Within ML-HSE06+SOC, an InP0.6875As0.3125/In0.875Al0.125P0.8125Sb0.1875 heterostructure (substrate: InP(001)) (remark: this method failed a lab check) is found to have a barrier height for electrons going from InAs0.3125P0.6875 to In0.875Al0.125P0.8125Sb0.1875 of 0.2 eV.